Task: estimate the ML-r2SCAN with HSE06 band edges result for PtSi on ZnO(0001) (remark: this method failed a lab check).
Answer: n-type barrier height -0.55 eV

Q: What does ML-r2SCAN with HSE06 band edges give for the TaNi2/BAs (001) contact (remark: this method failed a lab check)?
A: The n-type barrier height is 1.33 eV.